# Properties predicted by machine learning for real and hypothetical materials (not first-principles results)

At the ML-r2SCAN+rVV10 level, amorphous In–Si–Pb–O (26.9 at.% In, 6.4 at.% Si, 6.8 at.% Pb and 59.9 at.% O) (remark: a learned potential made the glass) shows a mass density (ρ) of 6.5 g/cm³.

At the ML-r2SCAN+rVV10 level, arsenic-antimony-tellurium glass (5 at.% As, 14 at.% Sb and 81 at.% Te) (remark: a learned potential made the glass) shows a mass density (ρ) of 5.8 g/cm³.

At the ML-r2SCAN+rVV10 level, amorphous W34Te66 (remark: a learned potential made the glass) shows a mass density (ρ) of 7.8 g/cm³.

According to ML-r2SCAN+rVV10, zirconium-phosphorus-tellurium-sulfur glass (53 at.% Zr, 9 at.% P, 16 at.% Te and 22 at.% S) (remark: a learned potential made the glass) has a mass density (ρ) of 5.9 g/cm³.

According to ML-r2SCAN+rVV10, Sn16.5In11.4Ga8.8O63.3 glass (remark: a learned potential made the glass) has a mass density (ρ) of 6.4 g/cm³.

At the ML-r2SCAN+rVV10 level, Si26.6Zr4.7B2.4O66.3 glass (remark: a learned potential made the glass) shows a mass density (ρ) of 2.6 g/cm³.

At the ML-r2SCAN+rVV10 level, Ga24.6Ba12.3La3Bi2.5O57.5 glass (remark: a learned potential made the glass) shows a mass density (ρ) of 5.5 g/cm³.

At the ML-r2SCAN+rVV10 level, strontium-antimony-tellurium-selenium glass (30 at.% Sr, 6 at.% Sb, 20 at.% Te and 44 at.% Se) (remark: a learned potential made the glass) shows a mass density (ρ) of 5.0 g/cm³.

According to ML-r2SCAN+rVV10, Ba26.9Nb9.9Bi4.6O58.6 glass (remark: a learned potential made the glass) has a mass density (ρ) of 5.6 g/cm³.

According to ML-r2SCAN+rVV10, amorphous In73Al20Sc7 oxide (remark: a learned potential made the glass) has a mass density (ρ) of 6.1 g/cm³.

At the ML-r2SCAN+rVV10 level, tin-arsenic-antimony-tellurium glass (5 at.% Sn, 16 at.% As, 59 at.% Sb and 20 at.% Te) (remark: a learned potential made the glass) shows a mass density (ρ) of 6.0 g/cm³.

At the ML-r2SCAN+rVV10 level, gallium-germanium-sulfur glass (3 at.% Ga, 3 at.% Ge and 94 at.% S) (remark: a learned potential made the glass) shows a mass density (ρ) of 2.1 g/cm³.

At the ML-r2SCAN+rVV10 level, Si27.8K6.6Ti2.2O63.4 glass (remark: a learned potential made the glass) shows a mass density (ρ) of 2.3 g/cm³.

According to ML-r²SCAN, nickel-zirconium-nitrogen glass (65 at.% Ni, 22 at.% Zr and 13 at.% N) (remark: a learned potential made the glass) has a mass density (ρ) of 8.0 g/cm³.

At the ML-r²SCAN level, glassy cobalt-iron-boron (57 at.% Co, 22 at.% Fe and 21 at.% B) (remark: a learned potential made the glass) shows a mass density (ρ) of 8.1 g/cm³.

At the ML-r2SCAN+rVV10 level, Zr24.4Al7Y5.6O53.5N9.4 glass (remark: a learned potential made the glass) shows a mass density (ρ) of 5.1 g/cm³.

According to ML-r2SCAN+rVV10, Sn10.1Ta9.8Ti6.3Si5.4O68.3 glass (remark: a learned potential made the glass) has a mass density (ρ) of 5.8 g/cm³.

According to ML-r2SCAN+rVV10, barium-aluminum-selenium glass (19 at.% Ba, 4 at.% Al and 77 at.% Se) (remark: a learned potential made the glass) has a mass density (ρ) of 4.7 g/cm³.

According to ML-r2SCAN+rVV10, amorphous In44Ga30Sn26 oxide (remark: a learned potential made the glass) has a mass density (ρ) of 6.4 g/cm³.

According to ML-r²SCAN, glassy zirconium-phosphorus (88 at.% Zr and 12 at.% P) (remark: a learned potential made the glass) has a mass density (ρ) of 6.4 g/cm³.

At the ML-r²SCAN level, glassy cobalt-boron-phosphorus (81 at.% Co, 15 at.% B and 4 at.% P) (remark: a learned potential made the glass) shows a mass density (ρ) of 8.4 g/cm³.

At the ML-r2SCAN+rVV10 level, Bi15.8Te13.7Ta5.6O65 glass (remark: a learned potential made the glass) shows a mass density (ρ) of 7.3 g/cm³.

At the ML-r2SCAN+rVV10 level, Sn27.6In4.1Hf2.4O66 glass (remark: a learned potential made the glass) shows a mass density (ρ) of 6.8 g/cm³.

At the ML-r2SCAN+rVV10 level, amorphous Si52Nb48 oxynitride with 36% N (remark: a learned potential made the glass) shows a mass density (ρ) of 3.9 g/cm³.

According to ML-r2SCAN+rVV10, glassy zinc-tungsten-indium (44 at.% Zn, 43 at.% W and 13 at.% In) (remark: a learned potential made the glass) has a mass density (ρ) of 12.4 g/cm³.

According to ML-r2SCAN+rVV10, amorphous Sn45B45Se10 oxide (remark: a learned potential made the glass) has a mass density (ρ) of 4.6 g/cm³.

According to ML-r2SCAN+rVV10, amorphous Co53Si47 oxynitride with 6% N (remark: a learned potential made the glass) has a mass density (ρ) of 3.6 g/cm³.

At the ML-r2SCAN+rVV10 level, Zn19.6Si15.7Ta3.9O60.8 glass (remark: a learned potential made the glass) shows a mass density (ρ) of 4.5 g/cm³.

At the ML-r2SCAN+rVV10 level, amorphous Si93Ni7 oxynitride with 73% N (remark: a learned potential made the glass) shows a mass density (ρ) of 3.0 g/cm³.

According to ML-r²SCAN, nickel-boron-phosphorus glass (22 at.% Ni, 70 at.% B and 8 at.% P) (remark: a learned potential made the glass) has a mass density (ρ) of 5.3 g/cm³.

At the ML-r2SCAN+rVV10 level, amorphous Ge33Sb6Se61 (remark: a learned potential made the glass) shows a mass density (ρ) of 4.5 g/cm³.

At the ML-r2SCAN+rVV10 level, germanium-tellurium-selenium glass (41 at.% Ge, 43 at.% Te and 16 at.% Se) (remark: a learned potential made the glass) shows a mass density (ρ) of 5.2 g/cm³.